Estimated by a model fitted to DFT

| Crystal | Symmetry | System | Functional | Remark | Result |
|---|---|---|---|---|---|
| sphalerite (zinc sulfide) | - | chlorine–sodium complex (ClS–NaZn) | surrogate HSE06 hybrid DFT | - | E_bind (neutral pair from neutral constituents, isolated defects minus complex) 4.24 eV |
| cubic Y2O3 | Ia-3 | P on O's site next to interstitial Co | ML-predicted HSE06 hybrid DFT | - | E_bind (P_O^{5+} + Co_i^{3+} ⇌ (P_O-Co_i)^{8+}, isolated defects minus complex) -2.42 eV |
| wurtzite AlN | P63mc | O on N's site next to Sn on Al's site | ML-predicted HSE06 hybrid DFT | - | E_bind (O_N^{-} + Sn_Al^{-} ⇌ (O_N-Sn_Al)^{2-}, isolated defects minus complex) 1.76 eV |
| HZO | Pc, monoclinic | nitrogen–sulfur complex (NO–SO), ordered alloy phase | surrogate HSE06 hybrid DFT | - | E_bind (N_O^{-} + S_O^{2+} ⇌ (N_O-S_O)^{+}, isolated defects minus complex) 1.69 eV |
| alpha-alumina | - | fluorine–iron complex (FO–FeAl) | ML-estimated HSE06 hybrid DFT | shallow levels aren't counted | (2+/3+) defect level above the top of the valence band 0.03 eV |
| diamond cubic silicon | Fd-3m, cubic | palladium–oxygen complex (Pd_Si–O_i) | ML-estimated HSE06 hybrid DFT | shallow levels aren't counted | (0/+) defect level above the top of the valence band 0.14 eV |
| wurtzite gallium nitride | - | beryllium–gallium complex (Be_Ga–Ga_i) | ML-predicted HSE06 hybrid DFT | - | E_bind (Fermi energy at the conduction band edge, isolated defects minus complex) 2.3 eV |
| zinc-blende ZnSe | F-43m, cubic | sulfur hopping between interstitial positions, +1 charge state | surrogate r2SCAN meta-GGA | - | migration barrier 0.82 eV |
| c-boron arsenide | - | silicon–nitrogen complex (Si_B–N_i) | estimated HSE06 hybrid DFT | shallow levels aren't counted | (0/+) defect level above the top of the valence band 0.03 eV |
| monoclinic hafnium oxide | - | aluminum–nitrogen complex (Al_Hf–N_i) | ML-estimated HSE06 hybrid DFT | shallow levels aren't counted | (0/+) defect level above the top of the valence band 2.59 eV |
| monoclinic zirconia | P2_1/c, monoclinic | scandium–zirconium complex (Sc_Zr–Zr_i) | ML-estimated HSE06 hybrid DFT | shallow levels aren't counted | (+/2+) defect level above the top of the valence band 3.69 eV |
| cubic gallium arsenide | - | zinc–nitrogen complex (Zn_Ga–N_i) | ML-estimated HSE06 hybrid DFT | shallow levels aren't counted | (−/0) defect level above the top of the valence band 0.75 eV |
| wurtzite ZnO | P63mc | Li on Zn's site next to interstitial Cr | surrogate HSE06 hybrid DFT | - | E_bind (Li_Zn^{-} + Cr_i^{3+} ⇌ (Li_Zn-Cr_i)^{2+}, isolated defects minus complex) 2.36 eV |
| cubic scandium oxide | - | aluminum–carbon complex (Al_Sc–C_i) | ML-estimated HSE06 hybrid DFT | shallow levels aren't counted | (2+/4+) defect level above the top of the valence band 2.36 eV |
| IGZO | P2/m, monoclinic | antimony–yttrium complex (SbIn–YIn), ordered alloy phase | surrogate HSE06 hybrid DFT | - | E_bind (neutral pair from neutral constituents, isolated defects minus complex) 0.08 eV |
| cubic boron nitride | - | fluorine–lithium complex (F_N–Li_i) | estimated HSE06 hybrid DFT | shallow levels aren't counted | (−/+) defect level above the top of the valence band 4.3 eV |
| C | Fd-3m | As on C's site next to interstitial vanadium (V, which isn't a vacancy) | ML-HSE06 hybrid DFT | - | E_bind (Fermi energy at the valence band edge, isolated defects minus complex) -1.58 eV |
| zinc-blende ZnTe | F-43m, cubic | carbon hopping between interstitial positions, +2 charge state | ML-r2SCAN meta-GGA | - | migration barrier 0.7 eV |
| quartz (silica) | P3_221, trigonal | carbon–oxygen complex (C_O–O_i) | surrogate HSE06 hybrid DFT | - | E_bind (Fermi energy at the valence band edge, isolated defects minus complex) 4.05 eV |
| zinc-blende CdTe | F-43m | Ca on Cd's site next to interstitial F | estimated HSE06 hybrid DFT | - | E_bind (Ca_Cd^{0} + F_i^{+} ⇌ (Ca_Cd-F_i)^{+}, isolated defects minus complex) 0.28 eV |
| LiTaO3 | R3c | I migration by the vacancy mechanism, rhombohedral, on O's site, paired with a vacancy of O, charge +1 | surrogate r2SCAN meta-GGA | - | migration barrier 3.57 eV |
| A-lanthanum oxide | - | iron–vacancy complex (FeLa–VO) | surrogate HSE06 hybrid DFT | - | E_bind (Fe_La^{+} + V_O^{2+} ⇌ (Fe_La-V_O)^{3+}, isolated defects minus complex) 0.32 eV |
| zirconium silicate | I4_1/amd, tetragonal | beryllium–lanthanum complex (BeSi–LaZr) | ML-predicted HSE06 hybrid DFT | - | E_bind (neutral pair from neutral constituents, isolated defects minus complex) 1.31 eV |
| Cu2O | Pn-3m | Fe on Cu's site next to Ta on Cu's site | ML-predicted HSE06 hybrid DFT | - | E_bind (Fe_Cu^{+} + Ta_Cu^{2+} ⇌ (Fe_Cu-Ta_Cu)^{3+}, isolated defects minus complex) -0.83 eV |